Predictions of a model fitted to DFT for materials that may not exist.

[ML-HSE06] monoclinic RbNaDyScO4 [Pm, no. 6] (remark: 4f levels left out): estimated E_gap = 5.2 eV